Estimates for ideal, clean interfaces

[surrogate r2SCAN+rVV10] P-62m Pd2Si(10-10) on P21/m Nb2Se3(10-1): ideal work of separation (W_sep) = 1.12 J/m2
[surrogate r2SCAN+rVV10] WN (0001) [P-6m2]/ZrTe (11-20) [P-6m2] stack: ideal work of separation (W_sep) = 3.13 J/m2
[surrogate r2SCAN+rVV10] YSe (100) [Fm-3m]/Ta2B (001) [I4/mcm] stack: ideal work of separation (W_sep) = 2.08 J/m2
[surrogate r2SCAN+rVV10] AlO2H (100) [Pnma]/BaZnF4 (010) [Cmc2_1] stack: ideal work of separation (W_sep) = 0.93 J/m2
[surrogate r2SCAN+rVV10] Pm-3m NdCd(110) on R-3m RbNdSe2(0001) (remark: this method failed a lab check: work of separation): ideal work of separation (W_sep) = 0.27 J/m2
[surrogate r2SCAN+rVV10] Co2B (110) [I4/mcm]/BaMoO4 (101) [I4_1/a] stack (remark: this method failed a lab check: work of separation): ideal work of separation (W_sep) = 1.12 J/m2
[surrogate r2SCAN+rVV10] MoP (0001) [P-6m2]/SrMg (100) [Pm-3m] stack: ideal work of separation (W_sep) = 2.53 J/m2
[surrogate r2SCAN+rVV10] TiSi2 (010) [Cmcm]/BaH2 (001) [Pnma] stack (remark: this method failed a lab check: work of separation): ideal work of separation (W_sep) = 1.55 J/m2
[surrogate r2SCAN+rVV10] HfRu (100) [Pm-3m]/AgCu2PS4 (110) [Pmn2_1] stack (remark: this method failed a lab check: work of separation): ideal work of separation (W_sep) = 2.86 J/m2
[surrogate r2SCAN+rVV10] Ca (111) [Fm-3m]/PdGe (101) [Pnma] stack: ideal work of separation (W_sep) = 2.36 J/m2
[surrogate r2SCAN+rVV10] Pnma Ca3SiO(001) on Pn-3m SiC2N4(110): ideal work of separation (W_sep) = 1.26 J/m2
[surrogate r2SCAN+rVV10] Tm (0001) [P6_3/mmc]/SrSe (100) [Fm-3m] stack (remark: this method failed a lab check: work of separation): ideal work of separation (W_sep) = 1.01 J/m2